Within ML-r2SCAN with HSE06's shift, Ti₀.₆₇Hf₀.₂₁Al₀.₁₂O₁.₉₄ glass (remark: a learned potential made the glass; this method failed a lab check) is found to have an estimated Tauc gap energy ET of 4.12 eV. Within ML-r2SCAN with HSE06's shift, Ga₀.₄₁Ge₀.₃₈Ca₀.₂₁O₁.₅₉ glass (remark: a learned potential made the glass; this method failed a lab check) is found to have an estimated Tauc gap energy ET of 4.03 eV. Ge₀.₄₃Te₀.₃₅In₀.₂₂ glass was studied in ML-r2SCAN with HSE06's shift (remark: a learned potential made the glass; this method failed a lab check), where its estimated Tauc gap energy ET equals 0.27 eV. Se₀.₆₂Sb₀.₁₉Hf₀.₁₉ glass was studied in ML-r2SCAN with HSE06's shift (remark: a learned potential made the glass; this method failed a lab check), where its estimated Tauc gap energy ET equals 1.72 eV. amorphous Ga89Hf11 oxide was studied in ML-r2SCAN with HSE06's shift (remark: a learned potential made the glass; this method failed a lab check), where its estimated Tauc gap energy ET equals 3.70 eV. silicon lanthanum zirconium oxynitride glass (La/(Si+La+Zr) = 0.42, Zr/(Si+La+Zr) = 0.11, N/(N+O) = 0.2) was studied in ML-r2SCAN with HSE06's shift (remark: a learned potential made the glass; this method failed a lab check), where its estimated Tauc gap energy ET equals 4.35 eV. Hf₀.₇₆Ti₀.₁₈Zr₀.₀₆Ox glass was studied in ML-r2SCAN with HSE06's shift (remark: a learned potential made the glass; this method failed a lab check), where its estimated Tauc gap energy ET equals 4.34 eV. Within ML-r2SCAN with HSE06's shift, amorphous Si63B32P5 oxide (remark: a learned potential made the glass; this method failed a lab check) is found to have an estimated Tauc gap energy ET of 8.18 eV. Within ML-r2SCAN with HSE06's shift, S₀.₅₆As₀.₂₇Ta₀.₁₇ glass (remark: a learned potential made the glass; this method failed a lab check) is found to have an estimated Tauc gap energy ET of 1.73 eV. amorphous Si92Ti8 oxynitride with 5% N was studied in ML-r2SCAN with HSE06's shift (remark: a learned potential made the glass; this method failed a lab check), where its estimated Tauc gap energy ET equals 4.69 eV. amorphous Bi55Se45 oxide was studied in ML-r2SCAN with HSE06's shift (remark: a learned potential made the glass; this method failed a lab check), where its estimated Tauc gap energy ET equals 3.91 eV. Se₀.₄₇S₀.₄₂Zn₀.₁₁ glass was studied in ML-r2SCAN with HSE06's shift (remark: a learned potential made the glass; this method failed a lab check), where its estimated Tauc gap energy ET equals 1.59 eV. Within ML-r2SCAN with HSE06's shift, Nb₀.₄₁Bi₀.₂₈W₀.₁₇La₀.₁₄O₂.₁₇ glass (remark: a learned potential made the glass; this method failed a lab check) is found to have an estimated Tauc gap energy ET of 3.93 eV. amorphous Al34La31Zr23Hf12 oxide was studied in ML-r2SCAN with HSE06's shift (remark: a learned potential made the glass; this method failed a lab check), where its estimated Tauc gap energy ET equals 5.49 eV. Within ML-r2SCAN with HSE06's shift, amorphous Ge16Sn14Se42Te28 (remark: a learned potential made the glass; this method failed a lab check) is found to have an estimated Tauc gap energy ET of 0.79 eV. Within ML-r2SCAN with HSE06's shift, Si₀.₉₉Zr₀.₀₁Ox glass (remark: a learned potential made the glass; this method failed a lab check) is found to have an estimated Tauc gap energy ET of 7.24 eV. Within ML-r2SCAN with HSE06's shift, Si₀.₄₈Zr₀.₄₁La₀.₁₁O₁.₉₄ glass (remark: a learned potential made the glass; this method failed a lab check) is found to have an estimated Tauc gap energy ET of 5.67 eV. S₀.₇₄Sn₀.₂₆ glass was studied in ML-r2SCAN with HSE06's shift (remark: a learned potential made the glass; this method failed a lab check), where its estimated Tauc gap energy ET equals 1.52 eV. Te₀.₄₄Se₀.₃₇Si₀.₁₉ glass was studied in ML-r2SCAN with HSE06's shift (remark: a learned potential made the glass; this method failed a lab check), where its estimated Tauc gap energy ET equals 0.98 eV. aluminum oxynitride glass (N/(N+O) = 0.34) was studied in ML-r2SCAN with HSE06's shift (remark: a learned potential made the glass; this method failed a lab check), where its estimated Tauc gap energy ET equals 4.41 eV. amorphous Zn66W27Ti7 oxide was studied in ML-r2SCAN with HSE06's shift (remark: a learned potential made the glass; this method failed a lab check), where its estimated Tauc gap energy ET equals 3.90 eV. Within ML-r2SCAN with HSE06's shift, Se₀.₄₄Si₀.₂₉Ge₀.₁₆S₀.₁₁ glass (remark: a learned potential made the glass; this method failed a lab check) is found to have an estimated Tauc gap energy ET of 1.71 eV. Ta₀.₄₈Al₀.₂₁Ti₀.₁₉Si₀.₁₂O₂.₁₃ glass was studied in ML-r2SCAN with HSE06's shift (remark: a learned potential made the glass; this method failed a lab check), where its estimated Tauc gap energy ET equals 4.46 eV. amorphous In50Te25S25 was studied in ML-r2SCAN with HSE06's shift (remark: a learned potential made the glass; this method failed a lab check), where its estimated Tauc gap energy ET equals 0.72 eV.